Estimated by a model fitted to DFT

a cubic iridium(110)/cubic barium stannate (110) junction was studied in ML-predicted r2SCAN+rVV10 (remark: this method failed a lab check: work of separation), where its work per unit area to separate the interface into two free surfaces equals 2.28 J m⁻².
a cubic Pd3Sn(111)/cubic calcium(110) junction was studied in ML-predicted r2SCAN+rVV10, where its work per unit area to separate the interface into two free surfaces equals 2.21 J m⁻².
Within ML-predicted r2SCAN+rVV10, an orthorhombic YGe(001)/tetragonal gold(I) iodide (001) junction (remark: this method failed a lab check: work of separation) is found to have a work per unit area to separate the interface into two free surfaces of 0.71 J m⁻².
a cubic trinickel silicide (100)/cubic boron arsenide (100) junction was studied in ML-predicted r2SCAN+rVV10 (remark: this method failed a lab check: work of separation), where its work per unit area to separate the interface into two free surfaces equals 4.03 J m⁻².
Within ML-predicted r2SCAN+rVV10, a cubic ScPd3(100)/orthorhombic Ag3Sn(100) junction is found to have a work per unit area to separate the interface into two free surfaces of 2.67 J m⁻².
an orthorhombic barium magnesium fluoride (010)/tetragonal copper aluminum disulfide (101) junction was studied in ML-predicted r2SCAN+rVV10, where its work per unit area to separate the interface into two free surfaces equals 0.56 J m⁻².
Within ML-predicted r2SCAN+rVV10, a tetragonal Mo5Ge3(101)/rhombohedral B13C2(0001) junction is found to have a work per unit area to separate the interface into two free surfaces of 3.85 J m⁻².
Within ML-predicted r2SCAN+rVV10, an orthorhombic strontium hafnate (001)/cubic MgRh2O4(110) junction is found to have a work per unit area to separate the interface into two free surfaces of 3.05 J m⁻².
I41/amd Sn(110) on I4/mcm Ta5Si3(110) was studied in ML-predicted r2SCAN+rVV10, where its work per unit area to separate the interface into two free surfaces equals 2.92 J m⁻².
a hexagonal cobalt(10-11)/cubic LaPb3(110) junction was studied in ML-predicted r2SCAN+rVV10, where its work per unit area to separate the interface into two free surfaces equals 2.31 J m⁻².
Within ML-predicted r2SCAN+rVV10, a cubic HoRh(100)/rhombohedral cadmium cyanamide (01-12) junction (remark: this method failed a lab check: work of separation) is found to have a work per unit area to separate the interface into two free surfaces of 1.94 J m⁻².
a cubic LaRu2(110)/tetragonal copper indium sulfide (110) junction was studied in ML-predicted r2SCAN+rVV10 (remark: this method failed a lab check: work of separation), where its work per unit area to separate the interface into two free surfaces equals 2.26 J m⁻².
Within ML-predicted r2SCAN+rVV10, a tetragonal NdSF(001)/tetragonal bismuth oxyiodide (001) junction is found to have a work per unit area to separate the interface into two free surfaces of 0.42 J m⁻².
a rhombohedral SrNiF6(11-20)/hexagonal InGaO3(10-10) junction was studied in ML-predicted r2SCAN+rVV10, where its work per unit area to separate the interface into two free surfaces equals 0.57 J m⁻².
a cubic iron(110)/rhombohedral gallium fluoride (01-12) junction was studied in ML-predicted r2SCAN+rVV10 (remark: this method failed a lab check: work of separation), where its work per unit area to separate the interface into two free surfaces equals 0.97 J m⁻².
a tetragonal tungsten monoboride (112)/cubic cesium hydride (100) junction was studied in ML-predicted r2SCAN+rVV10 (remark: this method failed a lab check: work of separation), where its work per unit area to separate the interface into two free surfaces equals 1.43 J m⁻².
a tetragonal tin(101)/orthorhombic BaAg2(011) junction was studied in ML-predicted r2SCAN+rVV10, where its work per unit area to separate the interface into two free surfaces equals 1.16 J m⁻².
Within ML-predicted r2SCAN+rVV10, Fm-3m ScS(100) on P21/m V2O5(001) (remark: this method failed a lab check: work of separation) is found to have a work per unit area to separate the interface into two free surfaces of 2.04 J m⁻².
Within ML-predicted r2SCAN+rVV10, a cubic ErMg(110)/tetragonal hafnium dihydride (101) junction is found to have a work per unit area to separate the interface into two free surfaces of 2.21 J m⁻².
Within ML-predicted r2SCAN+rVV10, a hexagonal tungsten mononitride (0001)/cubic MgPd(111) junction is found to have a work per unit area to separate the interface into two free surfaces of 3.87 J m⁻².
Within ML-predicted r2SCAN+rVV10, a trigonal Ti6O(10-10)/cubic scandium monoselenide (100) junction is found to have a work per unit area to separate the interface into two free surfaces of 1.91 J m⁻².
a tetragonal ruthenium dioxide (110)/tetragonal Cu2HgSiTe4(001) junction was studied in ML-predicted r2SCAN+rVV10 (remark: this method failed a lab check: work of separation), where its work per unit area to separate the interface into two free surfaces equals 0.83 J m⁻².
a cubic ScPt3(100)/tetragonal NbIr(101) junction was studied in ML-predicted r2SCAN+rVV10, where its work per unit area to separate the interface into two free surfaces equals 4.48 J m⁻².
a cubic FeNi3(110)/rhombohedral RbYS2(10-14) junction was studied in ML-predicted r2SCAN+rVV10 (remark: this method failed a lab check: work of separation), where its work per unit area to separate the interface into two free surfaces equals 1.11 J m⁻².